Estimates, from a fitted model

Columns: ML-estimated electronic dielectric constant; ML-estimated band gap [electronvolts]
FeP3 = 18, 0.37
Hf3MoSe8 = 12, 0.50
Fe2TaPO8 = 4.1, 2.31
SrSi7N10 = 4.2, 3.97
Sn0.97Cd0.03O2 = 3.9, 3.83
Ca3 Er2 O16 Ti5 = 5.0, 3.36
Ca3 Eu1 Mg1 O9 Pb2 = 4.4, 2.58
Cr2Fe0.83Cu0.17S4 = 12, 0.90